Within ML-r2SCAN+rVV10, BL CdC<sub>4</sub>N<sub>2</sub>H<sub>4</sub>Cl<sub>2</sub> (remark: this method failed a lab check) is found to have an energy per unit area required to separate the layers of 0.323 J m⁻².
Within ML-r2SCAN+rVV10, bilayer LiSbO2 (remark: this method failed a lab check) is found to have an energy per unit area required to separate the layers of 0.275 J m⁻².
Within ML-r2SCAN+rVV10, BL NbOsTe<sub>4</sub> (remark: this method failed a lab check) is found to have an energy per unit area required to separate the layers of 0.374 J m⁻².
Within ML-r2SCAN+rVV10, BL CdMn<sub>4</sub>N<sub>2</sub>H<sub>4</sub>I<sub>2</sub> (remark: this method failed a lab check) is found to have an energy per unit area required to separate the layers of 0.326 J m⁻².
BL Ni<sub>2</sub>SbSe<sub>2</sub> was studied in ML-r2SCAN+rVV10 (remark: this method failed a lab check), where its energy per unit area required to separate the layers equals 0.492 J m⁻².
bilayer NbO2 was studied in ML-r2SCAN+rVV10 (remark: this method failed a lab check), where its energy per unit area required to separate the layers equals 0.411 J m⁻².
Within ML-r2SCAN+rVV10, BL Rb<sub>2</sub>Hf(OH)<sub>6</sub> (remark: this method failed a lab check) is found to have an energy per unit area required to separate the layers of 0.447 J m⁻².
BL CuInP<sub>2</sub>Se<sub>6</sub> was studied in ML-r2SCAN+rVV10 (remark: this method failed a lab check), where its energy per unit area required to separate the layers equals 0.277 J m⁻².